Surrogate-model predictions

[estimated r2SCAN] MgO (Fm-3m), Sr migration by the vacancy mechanism, rock-salt, on Mg's site, paired with a vacancy of Mg, charge -2: migration barrier = 2.53 eV
[ML-predicted HSE06] wurtzite GaN (P63mc), C on Ga's site next to interstitial Li: E_bind (Fermi level in the middle of the gap, positive if bound) = 0.32 eV
[surrogate HSE06] Si2N2O (Cmc21), C migration by the interstitial mechanism, orthorhombic, charge +2: migration barrier = 1.4 eV
[ML-predicted HSE06] cuprite red copper oxide, beryllium-for-copper substitution next to a calcium-for-copper substitution: E_bind (Be_{Cu}⁺¹ + Ca_{Cu}⁺¹ ⇌ (Be_{Cu}-Ca_{Cu})⁺², positive if bound) = 0.01 eV
[estimated HSE06] ferroelectric orthorhombic hafnium(IV) oxide, beryllium-for-hafnium substitution next to a vacant hafnium site: E_bind (Fermi level at the conduction band minimum, positive if bound) = -0.66 eV
[estimated HSE06] monoclinic zirconium(IV) oxide, nickel-for-zirconium substitution next to a titanium-for-zirconium substitution: E_bind (Ni_{Zr}⁻³ + Ti_{Zr}⁻¹ ⇌ (Ni_{Zr}-Ti_{Zr})⁻⁴, positive if bound) = -0.26 eV
[ML-predicted HSE06] diamond cubic elemental silicon (No. 227), silver on a lattice site next to iron in an interstitial position: E_bind (Ag_{Si}⁰ + Feᵢ⁰ ⇌ (Ag_{Si}-Feᵢ)⁰, positive if bound) = 1.07 eV
[ML-HSE06] zinc-blende SiGe (F-43m), O on Si's site next to Sn on Ge's site, an ordered alloy: E_bind (O_{Si}⁻¹ + Sn_{Ge}⁰ ⇌ (O_{Si}-Sn_{Ge})⁻¹, positive if bound) = 0.67 eV